At the ML-HSE06 level, amorphous Sb86La14 oxide (remark: a learned potential made the glass) shows an estimated gap with tail states of 3.62 eV.
At the ML model of a dielectric-dependent hybrid+SOC level, LaScO3/Sr0.5Ca0.5Zr0.75Ti0.25O3 on NaNbO3(001) (remark: this method failed a lab check) shows a hole barrier from the first layer into the second of 0.44 eV.
According to ML-r2SCAN, V<sub>2</sub>Ti<sub>3</sub>H [I-4m2, No. 119] has a formation energy of -0.09 eV/atom.
According to ML-r2SCAN, a-Al-Zr-Ti-O (cation ratio Al:Zr:Ti = 54:31:15) (remark: a learned potential made the glass) has a static dielectric constant of 15.6.
According to ML-r2SCAN, LaPO4 [I41/a] (remark: without LO-TO splitting) has a highest zone-center phonon frequency of 1026 cm-1.
At the ML-r2SCAN level, beryllium selenide [P6<sub>3</sub>mc, No. 186] shows a static dielectric constant of 7.4.
According to ML-r2SCAN+rVV10, amorphous Si56C19H15N10 at 2.528 g/cm³ (remark: a learned potential made the glass) has a Young's modulus of 162 GPa.
According to ML-r2SCAN, Al<sub>6</sub>InN<sub>7</sub> [P6<sub>4</sub>22, No. 181] has a bulk modulus of 202 GPa.
According to ML-r2SCAN, a (102)-oriented ZnAl<sub>2</sub>SiAs<sub>4</sub> surface [I-42m, No. 121] has an ionization energy of 5.41 eV.
According to ML-r2SCAN+rVV10, a neutral missing Rb atom (VRb) in Rb<sub>2</sub>HgSnSe<sub>4</sub> [I-42m, No. 121] (Rb-rich) has a formation energy of 3.82 eV.
At the ML-r2SCAN+rVV10 with HSE06 band edges level, antifluorite Na<sub>2</sub>O(111) on a trigonal BaMg<sub>2</sub>As<sub>2</sub>(0001) substrate shows a valence offset (film less substrate) of -2.16 eV.
At the ML-r2SCAN+rVV10 level, the Cd(10-10)/monolayer PtSe<sub>2</sub> contact shows a unrelaxed work of separation of 0.50 J/m².
According to ML-r2SCAN, La<sub>3</sub>SbGeS<sub>7</sub> [Immm, No. 71] (remark: without LO-TO splitting) has a highest zone-center phonon frequency of 339 cm-1.
At the ML-r2SCAN level, NiCrVO<sub>5</sub> [C2/c, No. 15] shows a formation energy of -2.13 eV/atom.
At the ML model of a dielectric-dependent hybrid+SOC level, the junction between KSb<sub>0.5</sub>Ta<sub>0.5</sub>O<sub>3</sub> and SrGe<sub>0.75</sub>Zr<sub>0.25</sub>O<sub>3</sub>, coherently strained to (001)-oriented LaScO<sub>3</sub> (remark: this method failed a lab check) shows a hole barrier from the first layer into the second of -0.49 eV.
According to ML-r2SCAN+rVV10, the (100) surface of CoAsP [P21/c] has an ionization energy of 5.35 eV.
According to ML-r2SCAN, Rb<sub>7</sub>BeRh<sub>7</sub>F<sub>44</sub> [P-4, No. 81] (remark: without LO-TO splitting) has a highest zone-center phonon frequency of 761 cm-1.
At the ML-HSE06 level, N incorporated on the O sublattice (NO) in yttrium disilicate [C2/m, No. 12] (remark: further charges may be stable) shows a transition level above valence band (+1/0) of 1.45 eV.
According to ML-HSE06, NaTlSi<sub>2</sub>O<sub>6</sub> [P6<sub>3</sub>22, No. 182] has an electronic permittivity of 3.07.
According to ML-r2SCAN+rVV10 with HSE06 band edges, I incorporated on the Se sublattice (ISe) in CsAs<sub>2</sub>Se<sub>3</sub> [Pnma, No. 62] (remark: further charges may be stable) has a transition level above valence band (+1/0) of 1.28 eV.
At the ML-r2SCAN+rVV10 with HSE06 band edges level, F on S's site in BiYS3 [P21/m] (remark: further charges may be stable) shows a transition level above valence band (+1/0) of 1.89 eV.
At the ML-r2SCAN+rVV10 with HSE06 band edges level, an Au(111) coating on SrF<sub>2</sub>(111) (fluorite type) shows an electron barrier of 4.55 eV.
At the ML-HSE06 level, Ba<sub>2</sub>GeRuS<sub>4</sub> [Cmc2<sub>1</sub>, No. 36] shows an estimated band gap of 1.06 eV.
At the ML-r2SCAN on a learned potential's paths level, migration of the Ca vacancy in Ca<sub>3</sub>Y [P4<sub>2</sub>/mnm, No. 136] (path: the easiest) shows a migration barrier of 0.35 eV.